Machine-learning estimates for possibly hypothetical materials

Nb4W5 (#229)
functional: ML-DFT-r2SCAN
bulk modulus B: 254 GPa